Estimates from a network trained on simulations for possibly hypothetical materials (not first-principles results)

Calculations on the RhTe/CdSe (000-1) contact with ML-r²SCAN with HSE06 band edges (remark: this method failed a lab check) yield an electron injection barrier of 0.48 eV.
With ML-r²SCAN with HSE06 band edges, we obtain for LaSn3 on 3C-SiC(110) (remark: this method failed a lab check) an electron injection barrier of 0.66 eV.
Calculations on the YTe/O-terminated diamond (110) contact with ML-r²SCAN with HSE06 band edges (remark: this method failed a lab check) yield an electron injection barrier of 3.48 eV.
Calculations on the Mo3Si/3C-SiC (100) contact with ML-r²SCAN with HSE06 band edges (remark: this method failed a lab check) yield an electron injection barrier of 0.51 eV.
Calculations on the NbRh/InAs (110) contact with ML-r²SCAN with HSE06 band edges (remark: this method failed a lab check) yield an electron injection barrier of -0.42 eV.
Calculations on the TaB/β-Ga2O3 (100) contact with ML-r²SCAN with HSE06 band edges (remark: this method failed a lab check) yield an electron injection barrier of 0.26 eV.
With ML-r²SCAN with HSE06 band edges, we obtain for Pt3Sn on diamond(111) (remark: this method failed a lab check) an electron injection barrier of 4.24 eV.
Calculations on the Mn5Si3/Ge (111) contact with ML-r²SCAN with HSE06 band edges (remark: this method failed a lab check) yield an electron injection barrier of 0.54 eV.
Calculations on TaPt2 on ZnS(110) with ML-r²SCAN with HSE06 band edges (remark: this method failed a lab check) yield an electron injection barrier of 1.47 eV.
Calculations on the Hf5Si3/Si (110) contact, with interfacial La with ML-r²SCAN with HSE06 band edges (remark: this method failed a lab check) yield an electron injection barrier of 0.35 eV.
With ML-r²SCAN with HSE06 band edges, we obtain for the Ga/3C-SiC (110) contact (remark: this method failed a lab check) an electron injection barrier of 0.74 eV.
Calculations on the MgCu2/AlGaAs2 (001) contact with ML-r²SCAN with HSE06 band edges (remark: this method failed a lab check) yield an electron injection barrier of 0.77 eV.
With ML-r²SCAN with HSE06 band edges, we obtain for the TiAl2/GaP (110) contact (remark: this method failed a lab check) an electron injection barrier of 1.00 eV.
With ML-r²SCAN with HSE06 band edges, we obtain for the Gd5Si3/AlGaN2 (10-10) contact (remark: this method failed a lab check; 4f levels left out) an electron injection barrier of 1.60 eV.
Calculations on the ScRh3/GaN (000-1) contact with ML-r²SCAN with HSE06 band edges (remark: this method failed a lab check) yield an electron injection barrier of 0.17 eV.
Calculations on the YC2/GaN (10-10) contact with ML-r²SCAN with HSE06 band edges (remark: this method failed a lab check) yield an electron injection barrier of 0.99 eV.
Calculations on BeAu on GaN(000-1) with ML-r²SCAN with HSE06 band edges (remark: this method failed a lab check) yield an electron injection barrier of 1.35 eV.
With ML-r²SCAN with HSE06 band edges, we obtain for TiSi2 on AlN(10-10) (remark: this method failed a lab check) an electron injection barrier of 2.31 eV.
With ML-r²SCAN with HSE06 band edges, we obtain for the ZrAl3/AlN (0001) contact (remark: this method failed a lab check) an electron injection barrier of 2.57 eV.
Calculations on the GdSi/GaN (000-1) contact with ML-r²SCAN with HSE06 band edges (remark: this method failed a lab check; 4f levels left out) yield an electron injection barrier of 0.73 eV.
With ML-r²SCAN with HSE06 band edges, we obtain for the Zr3Si2/AlN (0001) contact (remark: this method failed a lab check) an electron injection barrier of 2.15 eV.
With ML-r²SCAN with HSE06 band edges, we obtain for the Sn/AlGaN2 (000-1) contact (remark: this method failed a lab check) an electron injection barrier of 2.17 eV.
With ML-r²SCAN with HSE06 band edges, we obtain for ScPd on ZnO(000-1) (remark: this method failed a lab check) an electron injection barrier of -0.04 eV.
With ML-r²SCAN with HSE06 band edges, we obtain for TiAl3 on Si(111) (remark: this method failed a lab check) an electron injection barrier of 0.42 eV.